ZnS (010) surface [Cmcm, No. 63], from the bulk band edges; ML-hybrid DFT (HSE06); VBM depth below vacuum: 6.45 eV
YNiO(AsO4) [P-1, No. 2], (100) facet, from the bulk band edges; ML-r²SCAN+U; VBM depth below vacuum: 6.89 eV
LiAlGeSiN4 [Pc], (010) surface, from the bulk band edges; ML-DFT (r2SCAN); VBM depth below vacuum: 6.02 eV
LiCr5S8 (010) surface [Cm, No. 8], from the bulk band edges; ML-hybrid DFT (HSE06); VBM depth below vacuum: 6.38 eV
V3Cr2GeO12 (101) surface [Pc, No. 7], from the bulk band edges; ML-hybrid DFT (HSE06); VBM depth below vacuum: 7.34 eV
Sr3Ge2B6O16 (011) surface [P-1, No. 2], from the bulk band edges; ML-DFT (r2SCAN); VBM depth below vacuum: 7.09 eV
Lu2O2Se (10-11) surface [P63/mmc, No. 194], from the bulk band edges; ML-r²SCAN+U; VBM depth below vacuum: 4.73 eV
HgTeS3 [P21], (102) surface, from the bulk band edges; ML-DFT (r2SCAN); VBM depth below vacuum: 5.93 eV
Ba2Sc3ZnF15 [C2], (100) surface, from the bulk band edges; ML-hybrid DFT (HSE06); VBM depth below vacuum: 9.82 eV
FeB2Se4 (001) surface [I-4, No. 82], from the bulk band edges; ML-DFT (r2SCAN); VBM depth below vacuum: 5.44 eV
GdAlO3 (010) surface [Pnma, No. 62], from the bulk band edges; ML-hybrid DFT (HSE06); VBM depth below vacuum: 5.85 eV
C4H5F2NO2 (100) surface [P21/c, No. 14], from the bulk band edges; ML-hybrid DFT (HSE06); VBM depth below vacuum: 7.17 eV